Approximate values from a learned model for real and hypothetical materials (not first-principles results):

| formula | method | remark | result |
|---|---|---|---|
| glassy La₀.₅₅Si₀.₃₆Ti₀.₀₉OxNy (N/(N+O) = 0.17) | an ML model of a learned potential | - | density 5.02 g/cm^3 |
| interface between Pt₃Ga and CdZnTe₂ (001) | ML-r2SCAN with HSE06 band edges | this method failed a lab check | n-type Schottky barrier height 0.78 eV |